Estimates, from a fitted model

# ML-estimated fundamental gap [electron-volts]; ML-estimated Debye temperature [K]
CuSi2O4 (Fd-3m) is 3.22 680
BaAl2SiSe6 is 3.19 229
SmAgS2 is 2.17 242
Zn0.8Pt0.2O is 2.40 367
Sc0.13In1.87Se3 is 1.72 185
Gd0.6La1.4SnS5 is 1.49 289
Cs3Zr1.69Sn0.31P5S18 is 2.57 200
AgBiSnSe3 is 0.52 164
Sr2BeTeO6 is 4.34 499
RbPbSbS3 is 1.73 160
Li0.93Ag0.07AlSe2 is 3.76 270
LuTiO3 is 1.39 435
EuHfTe3 is 0.48 169
Yb2CuO4 is 2.43 364
Cu1.9Li0.1SnS3 is 1.06 283
Sb2S0.5Se2.5 (R-3m) is 0.81 199